Surrogate-model predictions

formula, symmetry, case, method, result
rock-salt MgO, -, O vacancy beside In at a Mg site, ML-estimated HSE06, binding energy with the Fermi level at mid-gap 0.58 eV
α-quartz SiO2, P3221, interstitial K atom as a nearest neighbour of the F_O substitutional defect, ML-estimated HSE06, binding energy for all-neutral constituents 4.34 eV
sapphire (Al2O3), -, complex of substitutional N on the O sublattice and Ta on the Al site, ML-estimated HSE06, binding energy in the neutral charge state 4.08 eV
bulk 2H-WS2, -, mobile interstitial La with charge +3, ML-r2SCAN, hopping barrier for long-range diffusion 1.58 eV
CaF2, Fm-3m, "interstitial Au diffusion, fluorite-type, charge -1", ML-predicted r2SCAN, diffusion barrier 1.19 eV
rutile SnO2, -, single C interstitial paired with Ga on the Sn sublattice at nearest-neighbour distance, estimated HSE06, equilibrium binding energy at the conduction band's bottom 1.18 eV
InGaZnO4, P2/m, "La on Ga's site next to interstitial H, an ordered alloy", surrogate HSE06, binding energy of the complex formed via La_Ga(+1) + H_i(+1) → La_Ga–H_i(+2) 0.04 eV
zinc-blende GaAs, -, P substituting for As immediately neighbouring one Ni atom in an interstitial position, ML-predicted HSE06, binding energy (attraction positive) for P_As(0) + Ni_i(0) → P_As–Ni_i(0) 0.15 eV